Output of a DFT surrogate for real and hypothetical materials:

| crystal | method | interface energy [J/m²] |
|---|---|---|
| ScSn2 on InAlAs2(001) | ML-r²SCAN | -0.04 |
| CoSb/BP(110) metal-semiconductor junction | ML-r²SCAN | 1.77 |
| ErAu/CdSe(000-1) metal-semiconductor junction | ML-r²SCAN | -1.08 |
| RhO2/Si(110) metal-semiconductor junction | ML-r²SCAN | -6.69 |
| Pd3B/GaN(0001) metal-semiconductor junction | ML-r²SCAN | 1.30 |
| YB12/InP(100) metal-semiconductor junction | ML-r²SCAN | 1.40 |
| TaSi2/Ga2AsP(001) metal-semiconductor junction | ML-r²SCAN | 1.55 |
| TiIr3/O-terminated diamond(110) metal-semiconductor junction | ML-r²SCAN | 0.00 |
| LaH2/CdZnTe2(110) metal-semiconductor junction | ML-r²SCAN | -0.81 |
| ScGa3 on c-BN(110) | ML-r²SCAN | 2.90 |
| W/AlGaSb2(001) metal-semiconductor junction | ML-r²SCAN | 1.73 |
| NbH2/GaAs(100) metal-semiconductor junction | ML-r²SCAN | 1.05 |
| Ni3Si/InAs(100) metal-semiconductor junction | ML-r²SCAN | 1.25 |
| Pt3Ga/diamond(110) metal-semiconductor junction | ML-r²SCAN | 4.16 |
| ScGa/GaAs(100) metal-semiconductor junction | ML-r²SCAN | -0.37 |
| La2Ni3/Si(100) metal-semiconductor junction, with segregated C | ML-r²SCAN | -0.77 |
| HfMo2/Ge(110) metal-semiconductor junction | ML-r²SCAN | 0.41 |
| IrO2/Si(111) metal-semiconductor junction, with segregated B | ML-r²SCAN | -4.92 |
| Ta/ZnO(0001) metal-semiconductor junction | ML-r²SCAN | -2.98 |
| Sc3RuC4/β-Ga2O3(001) metal-semiconductor junction | ML-r²SCAN | -2.63 |
| CrP2/GaAs(100) metal-semiconductor junction | ML-r²SCAN | 1.38 |
| ZrRu2/H-terminated diamond(100) metal-semiconductor junction | ML-r²SCAN | 2.26 |
| Ti3Ir/AlGaN2(10-10) metal-semiconductor junction | ML-r²SCAN | -0.37 |
| VNi2/diamond(100) metal-semiconductor junction | ML-r²SCAN | 3.53 |
| TiSi/InP(110) metal-semiconductor junction | ML-r²SCAN | 0.72 |
| Ti2N on O-terminated diamond(111) | ML-r²SCAN | -5.78 |
| NiGe/AlN(0001) metal-semiconductor junction | ML-r²SCAN | 2.17 |
| Zr/β-Ga2O3(-201) metal-semiconductor junction | ML-r²SCAN | -5.59 |
| HfSi/AlN(0001) metal-semiconductor junction | ML-r²SCAN | 2.26 |
| BaGe on AlGaN2(0001) | ML-r²SCAN | 1.32 |
| CuAl2/AlGaN2(0001) metal-semiconductor junction | ML-r²SCAN | -0.13 |
| CoSi2 on CdS(10-10) | ML-r²SCAN | 1.63 |